Calculated results with some random noise added

With approximate hybrid DFT (HSE06), we obtain for Ge on Si's site next to P on Si's site in beta-Si3N4 in P63/m (remark: Ge_Si–P_Si(-5) has rearranged away from the named sites; some electrons of Ge_Si–P_Si(-5) may be the host's own; Ge_Si–P_Si(-5) may not be converged; some electrons of P_Si(-3) may be the host's own) a complex binding energy for (Ge(Si)-P(Si))′′′′′ from Ge(Si)′′ + P(Si)′′′ (energy cost of separating the pair) of -1.8 eV.
With approximate hybrid DFT (HSE06), we obtain for a defect pair of La replacing Al and C replacing O (LaAl–CO) in α-aluminum(III) oxide (remark: C_O–La_Al(-2) has rearranged away from the named sites) a complex binding energy for (C(O)-La(Al))′′ from C(O)′′ + La(Al)^{×} (energy cost of separating the pair) of 0.11 eV.
With approximate hybrid DFT (HSE06), we obtain for Ba on Hf's site next to S on O's site in monoclinic HfO2 in P21/c (remark: Ba_Hf–S_O(+4) may not be converged; the host may rearrange around Ba_Hf(+1); a lower state of Ba_Hf(+1) may be missing; S_O(+8) may not be converged) a complex binding energy for Fermi level at the host's own trapped hole's level (energy cost of separating the pair) of 1.25 eV.
Calculations on a defect pair of the Si vacancy and antisite C on the Si sublattice (VSi–CSi) in 3C-carborundum in F-43m, no. 216 with approximate hybrid DFT (HSE06) (remark: C_Si–v_Si(+1) can rearrange into a lower defect; C_Si–v_Si can rearrange into a lower defect; v_Si(+1) can rearrange into a lower defect; v_Si can rearrange into a lower defect) yield a complex binding energy for (C(Si)-V(Si))^{•} from C(Si)^{×} + V(Si)^{•} (energy cost of separating the pair) of 0.72 eV.